# Surrogate-model predictions for materials that may not exist (not simulated directly)

| crystal | theory | remark | ΔVt [V] |
|---|---|---|---|
| a-SiO₂/a-HfO₂ (oxide layer: 50% Mo + 50% Zr) | ML-r²SCAN | a learned potential made the glass; this method failed a lab check; the HfO2 is largely crystalline | -0.177 |
| a-SiO₂/a-HfO₂ (oxide layer: 75% Pr + 25% Ca) | ML-r²SCAN | a learned potential made the glass; this method failed a lab check; the HfO2 is largely crystalline | -0.716 |
| amorphous SiO2/HfO2 with an oxide layer of Sc | ML-r²SCAN | a learned potential made the glass; this method failed a lab check; the HfO2 is largely crystalline | -0.118 |
| a-SiO₂/a-HfO₂ (oxide layer: 75% V + 25% Ba) | ML-r²SCAN | a learned potential made the glass; this method failed a lab check; the HfO2 is largely crystalline | -0.594 |